Ba$_2$MgTeO$_6$ [No. 2], at a temperature of 300 K
functional: ML-r2SCAN
phonon thermal conductivity for a grain size of 100 nm: 2.38 W/(m K)

barium zinc tantalate (Ba$_3$ZnTa$_2$O$_9$) [No. 160], at a temperature of 300 K
functional: ML-r2SCAN
phonon thermal conductivity for a grain size of 100 nm: 2.70 W/(m K)